All results below come from a machine-learned surrogate that estimates what the named method would give; none is a calculation or measurement. Some random noise has been added.

Here the stepwise interstitial binding energy for the defect in Ge made by adding the Cu_i defect to a complex of one vacancy and four S on adjoining lattice sites (remark: all defects neutral) is given by surrogate HSE06 as 1.34 eV.
With the surrogate HSE06 functional, the full dissociation energy (cost of separating the cluster into a vacancy and individual dopants, all neutral) for a complex of one vacancy and one C and one Zn on adjoining lattice sites in Ge (Fd-3m) works out to 0.94 eV.
Evaluating the defect-pair binding energy for SiGe, ordered as zinc blende (the real alloy is random) with the Ba_Ge substitutional defect sitting right next to a single Sc interstitial (remark: all defects neutral) with surrogate HSE06 gives 2.9 eV.
The surrogate HSE06 number for the pair stabilization energy (energy saved by combining two neutral defects into a neutral complex) of the first-neighbour pair formed by a single F atom replacing Si and an extra Ta atom between lattice sites in SiGe, ordered as zinc blende (the real alloy is random) is 2.1 eV.
Applied to the Cl-on-Si substitution and Ru occupying one Si site side by side in silicon (remark: all defects neutral), surrogate HSE06 gives the defect-defect binding energy as 1.74 eV.
With surrogate HSE06, the defect-pair binding energy for a complex of an extra Sc atom between lattice sites and H on the Si sublattice at nearest-neighbour separation in Si (Fd-3m) (remark: all defects neutral) is about 3.1 eV.
Note on a single Li atom replacing Si next to one Se atom in place of a host Si atom in silicon (remark: all defects neutral): binding energy with surrogate HSE06 is 2.9 eV.
Going by surrogate HSE06, the binding energy of the added interstitial for silicon containing Fe at an interstitial site attached to a cluster of one Sn substituted next to a vacancy (remark: all defects neutral) should be about 2.7 eV.
